Q: What does ML-HSE06 give for the (100) face of Sr$_2$Al$_2$Sn$_4$Se$_8$O in Pmc2$_1$ (from the bulk band edges)?
A: The ionization potential is 5.11 eV.

Task: estimate the ML model of a dielectric-dependent hybrid with spin–orbit coupling result for β-Al0.5In0.25Ga1.25O3/β-Al0.75Ga1.25O3 on β-Al0.75In0.25GaO3(010) (remark: this method failed a lab check).
Answer: conduction-band edge of the second layer above that of the first layer 0.55 eV

Q: What does ML-r2SCAN+U on a learned potential's paths give for Na hopping between interstitial positions in Na$_{14}$Ni$_2$O$_9$ in P-3 (ion charge: 1, path: the easiest)?
A: The migration energy is 0.56 eV.

Task: estimate the ML-r²SCAN result for crystalline Ir3Hf on amorphous HfSiO4 with 4.5 O/nm² between them (remark: a learned potential made the glass).
Answer: rigid work of separation 2.27 J/m2

Task: estimate the ML-r2SCAN with HSE06 band edges result for the Vac$_{\mathrm{O}}$ defect in HgCdTi$_2$O$_6$ in Pmc2$_1$ (defect formation energy minimized over growth conditions) (remark: further charges may be stable).
Answer: formation energy with the Fermi level at midgap 0.48 eV

Q: What does ML-r2SCAN+rVV10 with HSE06 band edges give for a PaAs(100) (Fm-3m) contact on KLaO$_2$(10-14) (R-3m) (remark: this method failed a lab check)?
A: The electron barrier height is 1.02 eV.

Task: estimate the ML-r²SCAN result for the (001) face of Ni$_5$Mn$_4$Ge in Cmmm.
Answer: surface energy γ 1.90 J/m2

Q: What does ML-r2SCAN+rVV10 with HSE06 band edges give for the Be$_{\mathrm{i}}$ defect in Be$_3$ZnSe$_4$ in P-43m (defect formation energy minimized over growth conditions) (remark: further charges may be stable)?
A: The formation energy with the Fermi level at midgap is 3.09 eV.

Q: What does ML-HSE06+D3 give for Be$_3$Te$_8$SO$_{16}$H$_{12}$ in P1?
A: The predicted electronic band gap is 3.14 eV.

Q: What does ML-HSE06 give for amorphous Al56Ta27Ge17 oxide (remark: a learned potential made the glass)?
A: The predicted band gap (tail states included) is 4.99 eV.

Q: What does ML-r2SCAN with HSE06's shift give for amorphous tantalum gallium oxide (Ta$_{0.68}$Ga$_{0.32}$O$_{2.18}$) (remark: a learned potential made the glass; this method failed a lab check)?
A: The predicted E$_{Tauc}$ is 4.82 eV.

Task: estimate the ML-r2SCAN+rVV10 result for Nb(110) on K-ended KMgF3(001) (cubic perovskite structure) (remark: this method failed a lab check).
Answer: ideal work of separation (W$_{sep}$) 0.32 J/m2

Q: What does ML-r²SCAN give for the (10-10) face of CaCd$_2$ in P6/mmm?
A: The vacuum work function is 3.80 eV.

Task: estimate the ML-HSE06 result for amorphous silicon aluminum lanthanum oxide (Si$_{0.71}$Al$_{0.19}$La$_{0.1}$O$_{1.855}$) (remark: a learned potential made the glass).
Answer: predicted band gap (tail states included) 5.74 eV

Task: estimate the ML-HSE06 result for Sc$_6$NbO$_{12}$ in R-3.
Answer: predicted electronic band gap 0.00 eV

Task: estimate the ML-r2SCAN+rVV10 with HSE06 band edges result for the Tm$_{\mathrm{Al}}$ defect in CuAlS$_2$ in P-42m (remark: further charges may be stable; 4f levels left out).
Answer: (0/-) charge transition level above the VBM 2.68 eV